1. HgGeF6 (space group I-4), at 300 K: ML-r²SCAN frequency below which heat is carried (50%) 34.8 cm-1
2. ZnPbF6 (space group R-3), F-site vacancy: ML-HSE06 (remark: further charges may be stable) transition level below conduction band (0/-1) 0.79 eV